Values estimated by a neural network (not calculations):

When Sb4 Y3 Zn2 (#12) is calculated with ML-r2SCAN+rVV10, the intraband plasma frequency is 2.76 eV.
When Co1 Dy1 Si2 (#63) is calculated with ML-r2SCAN, the intraband plasma frequency is 4.76 eV.
We ran ML-r2SCAN on Ir3 Mg5 Pd2 Y5 Zr5 (#160) and found that its intraband plasma frequency is 1.84 eV.
When Au3 Pd1 V1 Zn7 (#10) is calculated with ML-r2SCAN, from the Fermi surface, the ⟨ωp⟩ is 3.86 eV.
We ran ML-r2SCAN+rVV10 on Sb1 Se4 Sn1 (#10) and found that its intraband plasma frequency is 2.59 eV.
We ran ML-r2SCAN, from the Fermi surface on PrNi4Sb3As2 (P63/mmc) and found that its ⟨ωp⟩ is 3.99 eV.
When C16 Hf7 Sc2 V5 W4 (#156) is calculated with ML-r2SCAN, the intraband plasma frequency is 2.40 eV.
We ran ML-r2SCAN on Ba2Ti4VGe3 (I-4) and found that its intraband plasma frequency is 1.53 eV.
When RhGaAs2 (Cmcm) is calculated with ML-r2SCAN, the intraband plasma frequency is 3.28 eV.
When Al1 Ni2 Pt1 Sc1 Y3 (#139) is calculated with ML-r2SCAN, the intraband plasma frequency is 3.18 eV.
We ran ML-r2SCAN on Al1 Ba1 Ga1 Zn2 (#119) and found that its intraband plasma frequency is 5.33 eV.
When Al1 P5 Ta2 (#46) is calculated with ML-r2SCAN+rVV10, the intraband plasma frequency is 2.15 eV.
When B4 Ca3 Y3 (#38) is calculated with ML-r2SCAN, the intraband plasma frequency is 2.35 eV.
When LiZrS2 (Pm) is calculated with ML-r2SCAN, the intraband plasma frequency is 3.26 eV.
When Al6 Sr5 Y1 (#71) is calculated with ML-r2SCAN, the intraband plasma frequency is 3.72 eV.
We ran ML-r2SCAN on Al1 Gd1 Pd1 Zn2 (#129) and found that its intraband plasma frequency is 4.86 eV.
We ran ML-r2SCAN on Fe2 Ga1 Ti1 (#1) and found that its intraband plasma frequency is 1.90 eV.
We ran ML-r2SCAN on Ga5 Ni2 Y4 (#10) and found that its intraband plasma frequency is 4.01 eV.
We ran ML-r2SCAN on Au1 Ca1 Ga2 Zn1 (#44) and found that its intraband plasma frequency is 6.21 eV.
When CaPdZn4 (Cmcm) is calculated with ML-r2SCAN, the unscreened plasma frequency ωp from the r²SCAN functional is 5.35 eV.
We ran ML-r2SCAN on Ge1 Hf1 Rh6 (#123) and found that its intraband plasma frequency is 4.93 eV.
When TcTiFeSi2 (C2/m) is calculated with ML-r2SCAN, the intraband plasma frequency is 1.91 eV.
When In2 Pd3 Pt1 (#65) is calculated with ML-r2SCAN, the intraband plasma frequency is 4.82 eV.
We ran ML-r2SCAN, from the Fermi surface on Ag1 Al2 Ca5 (#140) and found that its ⟨ωp⟩ is 2.51 eV.